A fitted model's guesses for possibly hypothetical materials

GaAs/In0.5625Ga0.4375As0.125P0.875 on GaAs(001) was studied in ML-HSE06 + spin-orbit coupling (remark: this method failed a lab check), where its valence band offset Ev(GaAs) − Ev(In0.5625Ga0.4375As0.125P0.875) equals 0.3 eV.
the In0.875Al0.0625Ga0.0625As/In0.3125Ga0.6875As0.9375P0.0625 heterojunction, (001) orientation, at the in-plane lattice constant of InP was studied in ML-HSE06 + spin-orbit coupling (remark: this method failed a lab check), where its valence band offset Ev(In0.875Al0.0625Ga0.0625As) − Ev(In0.3125Ga0.6875As0.9375P0.0625) equals 0.0 eV.
Within ML-HSE06 + spin-orbit coupling, the Ga0.4375In0.5625Sb/Al0.5In0.5Sb heterojunction, (001) orientation, at the in-plane lattice constant of In0.5625Ga0.4375Sb (remark: this method failed a lab check) is found to have a valence band offset Ev(In0.5625Ga0.4375Sb) − Ev(In0.5Al0.5Sb) of 0.2 eV.
the GaSb/InAs0.25P0.5625Sb0.1875 heterojunction, (001) orientation, at the in-plane lattice constant of InAs0.8125Sb0.1875 was studied in ML-HSE06 + spin-orbit coupling (remark: this method failed a lab check), where its valence band offset Ev(GaSb) − Ev(InAs0.25P0.5625Sb0.1875) equals 0.5 eV.
the ZnS/ZnTe heterojunction, (001) orientation, at the in-plane lattice constant of GaAs was studied in ML-HSE06 + spin-orbit coupling (remark: this method failed a lab check), where its valence band offset Ev(ZnS) − Ev(ZnTe) equals -1.7 eV.
the In0.9375Ga0.0625As0.125P0.875/Ga0.5Al0.5As0.75Sb0.25 heterojunction, (110) orientation, at the in-plane lattice constant of Ge was studied in ML-HSE06 + spin-orbit coupling (remark: this method failed a lab check), where its valence band offset Ev(In0.9375Ga0.0625As0.125P0.875) − Ev(Ga0.5Al0.5As0.75Sb0.25) equals -0.3 eV.
Within ML-HSE06 + spin-orbit coupling, the Ga0.0625Al0.9375Sb/Al0.8125Ga0.1875As0.125Sb0.875 heterojunction, (001) orientation, at the in-plane lattice constant of GaSb (remark: this method failed a lab check) is found to have a valence band offset Ev(Al0.9375Ga0.0625Sb) − Ev(Al0.8125Ga0.1875As0.125Sb0.875) of 0.0 eV.
the MgSe0.5625S0.4375/In0.5Al0.375Ga0.125As heterojunction, (110) orientation, at the in-plane lattice constant of InAs was studied in ML-HSE06 + spin-orbit coupling (remark: this method failed a lab check), where its valence band offset Ev(MgS0.4375Se0.5625) − Ev(In0.5Al0.375Ga0.125As) equals -1.8 eV.
the Cd0.5Hg0.5S/Cd0.375Mg0.625S0.9375Se0.0625 heterojunction, (110) orientation, at the in-plane lattice constant of InP was studied in ML-HSE06 + spin-orbit coupling (remark: this method failed a lab check), where its valence band offset Ev(Hg0.5Cd0.5S) − Ev(Cd0.375Mg0.625S0.9375Se0.0625) equals 0.7 eV.
Within ML-HSE06 + spin-orbit coupling, In0.3125Al0.6875P/In0.375Al0.625As on GaAs(001) (remark: this method failed a lab check) is found to have a valence band offset Ev(In0.3125Al0.6875P) − Ev(In0.375Al0.625As) of -0.6 eV.
Within ML-HSE06 + spin-orbit coupling, the In0.125Al0.3125Ga0.5625As0.375P0.625/In0.3125Al0.6875As0.375P0.625 heterojunction, (001) orientation, at the in-plane lattice constant of AlAs0.875Sb0.125 (remark: this method failed a lab check) is found to have a valence band offset Ev(In0.125Al0.3125Ga0.5625As0.375P0.625) − Ev(In0.3125Al0.6875As0.375P0.625) of 0.3 eV.
the Cd0.5Hg0.5S/GaSb heterojunction, (001) orientation, at the in-plane lattice constant of InP was studied in ML-HSE06 + spin-orbit coupling (remark: this method failed a lab check), where its valence band offset Ev(Hg0.5Cd0.5S) − Ev(GaSb) equals -1.6 eV.
Within ML-HSE06 + spin-orbit coupling, In0.0625Al0.75Ga0.1875N/In0.25Ga0.75N on AlN(10−10) (remark: this method failed a lab check) is found to have a valence band offset Ev(In0.0625Al0.75Ga0.1875N) − Ev(In0.25Ga0.75N) of -0.9 eV.
the AlP0.25As0.75/AlP0.5625As0.4375 heterojunction, (001) orientation, at the in-plane lattice constant of AlAs0.9375P0.0625 was studied in ML-HSE06 + spin-orbit coupling (remark: this method failed a lab check), where its valence band offset Ev(AlAs0.75P0.25) − Ev(AlAs0.4375P0.5625) equals 0.1 eV.
Within ML-HSE06 + spin-orbit coupling, the Ga0.375Al0.625As/Al0.3125Ga0.6875As0.8125P0.1875 heterojunction, (001) orientation, at the in-plane lattice constant of GaAs (remark: this method failed a lab check) is found to have a valence band offset Ev(Al0.625Ga0.375As) − Ev(Al0.3125Ga0.6875As0.8125P0.1875) of -0.1 eV.
Within ML-HSE06 + spin-orbit coupling, the In0.0625Al0.9375As0.1875P0.8125/InP0.625As0.375 heterojunction, (001) orientation, at the in-plane lattice constant of GaAs (remark: this method failed a lab check) is found to have a valence band offset Ev(In0.0625Al0.9375As0.1875P0.8125) − Ev(InAs0.375P0.625) of -0.7 eV.
Within ML-HSE06 + spin-orbit coupling, Al0.0625Ga0.9375As0.5P0.5/InAs0.375P0.625 on Al0.9375Ga0.0625As(001) (remark: this method failed a lab check) is found to have a valence band offset Ev(Al0.0625Ga0.9375As0.5P0.5) − Ev(InAs0.375P0.625) of -0.1 eV.
Within ML-HSE06 + spin-orbit coupling, the Ga0.3125In0.6875As/In0.625Al0.1875Ga0.1875As heterojunction, (001) orientation, at the in-plane lattice constant of InP (remark: this method failed a lab check) is found to have a valence band offset Ev(In0.6875Ga0.3125As) − Ev(In0.625Al0.1875Ga0.1875As) of 0.1 eV.
the InP0.8125As0.1875/Al0.6875In0.3125As heterojunction, (110) orientation, at the in-plane lattice constant of InP was studied in ML-HSE06 + spin-orbit coupling (remark: this method failed a lab check), where its valence band offset Ev(InAs0.1875P0.8125) − Ev(In0.3125Al0.6875As) equals 0.0 eV.
the MgSe0.1875S0.8125/Ge0.53125Si0.46875 heterojunction, (110) orientation, at the in-plane lattice constant of Si0.25Ge0.75 was studied in ML-HSE06 + spin-orbit coupling (remark: this method failed a lab check), where its valence band offset Ev(MgS0.8125Se0.1875) − Ev(Si0.46875Ge0.53125) equals -2.3 eV.
Within ML-HSE06 + spin-orbit coupling, the Sn0.03125Ge0.96875/In0.6875Al0.1875Ga0.125P heterojunction, (001) orientation, at the in-plane lattice constant of GaAs0.375P0.625 (remark: this method failed a lab check) is found to have a valence band offset Ev(Ge0.96875Sn0.03125) − Ev(In0.6875Al0.1875Ga0.125P) of 1.1 eV.
Al0.125Ga0.875As/GaAs0.875P0.125 on GaAs(110) was studied in ML-HSE06 + spin-orbit coupling (remark: this method failed a lab check), where its valence band offset Ev(Al0.125Ga0.875As) − Ev(GaAs0.875P0.125) equals 0.0 eV.
In0.875Ga0.125As0.4375P0.5625/Si0.4375Ge0.5Sn0.0625 on GaAs(110) was studied in ML-HSE06 + spin-orbit coupling (remark: this method failed a lab check), where its valence band offset Ev(In0.875Ga0.125As0.4375P0.5625) − Ev(Si0.4375Ge0.5Sn0.0625) equals -0.3 eV.
Within ML-HSE06 + spin-orbit coupling, the In0.75Al0.1875Ga0.0625As/Zn0.25Cd0.3125Mg0.4375S0.5Se0.5 heterojunction, (001) orientation, at the in-plane lattice constant of InP (remark: this method failed a lab check) is found to have a valence band offset Ev(In0.75Al0.1875Ga0.0625As) − Ev(Zn0.25Cd0.3125Mg0.4375S0.5Se0.5) of 1.4 eV.
Within ML-HSE06 + spin-orbit coupling, the AlP/In0.125Al0.375Ga0.5As0.75Sb0.25 heterojunction, (110) orientation, at the in-plane lattice constant of Ge (remark: this method failed a lab check) is found to have a valence band offset Ev(AlP) − Ev(In0.125Al0.375Ga0.5As0.75Sb0.25) of -1.3 eV.
Within ML-HSE06 + spin-orbit coupling, the Ga0.25Al0.75P/In0.3125Ga0.6875As0.0625P0.9375 heterojunction, (001) orientation, at the in-plane lattice constant of GaAs (remark: this method failed a lab check) is found to have a valence band offset Ev(Al0.75Ga0.25P) − Ev(In0.3125Ga0.6875As0.0625P0.9375) of -0.4 eV.
the In0.6875Ga0.3125As0.8125P0.1875/Cd0.6875Hg0.3125S heterojunction, (110) orientation, at the in-plane lattice constant of InP was studied in ML-HSE06 + spin-orbit coupling (remark: this method failed a lab check), where its valence band offset Ev(In0.6875Ga0.3125As0.8125P0.1875) − Ev(Hg0.3125Cd0.6875S) equals 1.0 eV.
Within ML-HSE06 + spin-orbit coupling, GaAs0.875P0.125/Al0.8125Ga0.1875As0.125P0.875 on In0.125Al0.875As(001) (remark: this method failed a lab check) is found to have a valence band offset Ev(GaAs0.875P0.125) − Ev(Al0.8125Ga0.1875As0.125P0.875) of 0.7 eV.
Hg0.3125Zn0.6875Se/In0.5Al0.5As on InP(001) was studied in ML-HSE06 + spin-orbit coupling (remark: this method failed a lab check), where its valence band offset Ev(Hg0.3125Zn0.6875Se) − Ev(In0.5Al0.5As) equals -0.3 eV.
Within ML-HSE06 + spin-orbit coupling, In0.875Ga0.125As/In0.0625Al0.25Ga0.6875As0.4375Sb0.5625 on InP(001) (remark: this method failed a lab check) is found to have a valence band offset Ev(In0.875Ga0.125As) − Ev(In0.0625Al0.25Ga0.6875As0.4375Sb0.5625) of -0.3 eV.
In0.9375Al0.0625As/Al0.625Ga0.375As0.5Sb0.5 on GaSb(001) was studied in ML-HSE06 + spin-orbit coupling (remark: this method failed a lab check), where its valence band offset Ev(In0.9375Al0.0625As) − Ev(Al0.625Ga0.375As0.5Sb0.5) equals -0.2 eV.
Within ML-HSE06 + spin-orbit coupling, the Hg0.3125Zn0.6875S0.75Se0.25/Zn0.125Cd0.5Mg0.375S heterojunction, (110) orientation, at the in-plane lattice constant of AlP (remark: this method failed a lab check) is found to have a valence band offset Ev(Hg0.3125Zn0.6875S0.75Se0.25) − Ev(Zn0.125Cd0.5Mg0.375S) of 0.7 eV.